Output of a DFT surrogate for known or invented materials.

* SrSnO3/Ba0.5Ca0.5ZrO3 on KTaO3(001): an ML model of a dielectric-dependent hybrid + SOC (remark: this method failed a lab check) CBO (Ba0.5Ca0.5ZrO3 relative to SrSnO3) 1.3 eV
* BaHf0.25Ti0.75O3/PbHfO3, pseudomorphic on LaInO3(001): an ML model of a dielectric-dependent hybrid + SOC (remark: this method failed a lab check) CBO (PbHfO3 relative to BaHf0.25Ti0.75O3) 0.8 eV